Surrogate-model predictions for possibly hypothetical materials (not calculations):

| Formula | Space group | System | Functional | Result |
|---|---|---|---|---|
| monoclinic Ca2BaO3 | P2_1/m, No. 11 | - | ML-r2SCAN shifted to the HSE06 gap | real part of the complex refractive index at 589 nm 1.91 |
| rhombohedral CdK3CsAsP | R3m, No. 160 | - | ML-r2SCAN | hole polaron stabilization energy 66 meV |
| orthorhombic IrNb5Mo6 | Immm, No. 71 | - | ML-r2SCAN | largest principal value of ωp 6.05 eV |
| Ca4Ga6O12S | I-43m | - | ML-r2SCAN | largest squared electromechanical coupling factor for thickness-shear vibration 7.0 % |
| tetragonal PtMnO4 | I4_1md, No. 109 | - | ML-r2SCAN | energy gain of the FM state over the most stable alternative spin configuration -18 meV per magnetic atom |
| SrHf6Sn3N2 | Cmmm | - | ML-r2SCAN | reflectivity (450 nm) 46.9 % |
| orthorhombic BaSr6Mg4B4Rh6Au3 | Cmm2, No. 35 | - | ML-r2SCAN | density ρ 6.34 g cm⁻³ |
| monoclinic ordered Zn0.5Mg0.5Se | Cm, No. 8 | - | ML-r2SCAN | maximum piezoelectric energy-harvesting figure of merit (FOM) 0.51 GPa |
| Au3AlO6 | C2/m | (100) surface, from the bulk band edges | ML-r2SCAN | electron affinity χ 5.85 eV |
| trigonal V2FeNa2RbO8 | P-3, No. 147 | - | ML-r2SCAN+U and HSE06 | linear birefringence 0.045 |
| Y5Sc4Rh4 | I4/m | - | ML-r2SCAN | interband imaginary permittivity ε″ at 1.25 eV 25.9 |
| tetragonal RhCuNi2 | P4/mmm, No. 123 | - | ML-r2SCAN | interband imaginary permittivity ε″ at 5 eV 5.16 |